the hexagonal MoTe2(0001)/rhombohedral BiI3(01-12) heterojunction was studied in ML-r²SCAN+rVV10 with HSE06 band edges, where its VBO (film − the substrate) equals 1.42 eV. the cubic TiNiSn(110)/monoclinic Nb2O5(100) heterojunction was studied in ML-r²SCAN+rVV10 with HSE06 band edges, where its VBO (film − the substrate) equals 3.20 eV. Within ML-r²SCAN+rVV10 with HSE06 band edges, P63mc AlN(10-10) on Fm-3m Li2O(111) is found to have a VBO (film − the substrate) of 0.78 eV. Within ML-r²SCAN+rVV10 with HSE06 band edges, Fm-3m RbBr(110) on Pa-3 RuTe2(110) is found to have a VBO (film − the substrate) of -2.32 eV.